# Neural-network predictions for real and hypothetical materials (not simulated directly)

ML-r²SCAN with HSE06 band edges run on Si (001) contacted by TiN, with segregated C (remark: this method failed a lab check) finished: electron injection barrier = 0.60 eV
ML-r²SCAN with HSE06 band edges run on Si (111) contacted by Er5Si3, with segregated Te (remark: this method failed a lab check; 4f levels left out) finished: electron injection barrier = 0.29 eV
ML-r²SCAN with HSE06 band edges run on Si (110) contacted by ZrH (remark: this method failed a lab check) finished: electron injection barrier = 0.33 eV
ML-r²SCAN with HSE06 band edges run on AlN (10-10) contacted by Zr2Si (remark: this method failed a lab check) finished: electron injection barrier = 2.44 eV
ML-r²SCAN with HSE06 band edges run on AlSb (001) contacted by Au3In (remark: this method failed a lab check) finished: electron injection barrier = 1.06 eV
ML-r²SCAN with HSE06 band edges run on Er5Si3 on InGaAs2(001) (remark: this method failed a lab check; 4f levels left out) finished: electron injection barrier = -0.30 eV
ML-r²SCAN with HSE06 band edges run on ZrNi on Si(110), with segregated Ag (remark: this method failed a lab check) finished: electron injection barrier = 0.41 eV
ML-r²SCAN with HSE06 band edges run on AlGaN2 (0001) contacted by Sb (remark: this method failed a lab check) finished: electron injection barrier = 1.30 eV
ML-r²SCAN with HSE06 band edges run on Si (111) contacted by Pd, with segregated Ag (remark: this method failed a lab check) finished: electron injection barrier = 0.60 eV
ML-r²SCAN with HSE06 band edges run on WB on AlGaN2(000-1) (remark: this method failed a lab check) finished: electron injection barrier = 1.27 eV
ML-r²SCAN with HSE06 band edges run on CdTe (001) contacted by LaCu2 (remark: this method failed a lab check) finished: electron injection barrier = -0.07 eV
ML-r²SCAN with HSE06 band edges run on Ru2B3 on β-Ga2O3(001) (remark: this method failed a lab check) finished: electron injection barrier = 0.42 eV
ML-r²SCAN with HSE06 band edges run on Pt5Ga3 on β-Ga2O3(100) (remark: this method failed a lab check) finished: electron injection barrier = 0.61 eV
ML-r²SCAN with HSE06 band edges run on Si (110) contacted by TiNi3, with segregated Ir (remark: this method failed a lab check) finished: electron injection barrier = 0.61 eV
ML-r²SCAN with HSE06 band edges run on Be5Au on ZnO(0001) (remark: this method failed a lab check) finished: electron injection barrier = -0.95 eV
ML-r²SCAN with HSE06 band edges run on Ge (001) contacted by TiNi (remark: this method failed a lab check) finished: electron injection barrier = 0.43 eV
ML-r²SCAN with HSE06 band edges run on 6H-SiC (000-1) contacted by ErAu (remark: this method failed a lab check; 4f levels left out) finished: electron injection barrier = 1.60 eV
ML-r²SCAN with HSE06 band edges run on Ge (111) contacted by YSi (remark: this method failed a lab check) finished: electron injection barrier = 0.47 eV
ML-r²SCAN with HSE06 band edges run on V3Pt on Si(001), with segregated Hf (remark: this method failed a lab check) finished: electron injection barrier = 0.45 eV
ML-r²SCAN with HSE06 band edges run on VSi2 on H-terminated diamond(001) (remark: this method failed a lab check) finished: electron injection barrier = 4.91 eV
ML-r²SCAN with HSE06 band edges run on GaSb (110) contacted by Pd2As (remark: this method failed a lab check) finished: electron injection barrier = 0.41 eV
ML-r²SCAN with HSE06 band edges run on F-terminated diamond (001) contacted by ZrNi2Ga (remark: this method failed a lab check) finished: electron injection barrier = 0.60 eV
ML-r²SCAN with HSE06 band edges run on CdSe (0001) contacted by V2B3 (remark: this method failed a lab check) finished: electron injection barrier = -0.45 eV
ML-r²SCAN with HSE06 band edges run on Pt3Te4 on GaAs(001) (remark: this method failed a lab check) finished: electron injection barrier = 0.93 eV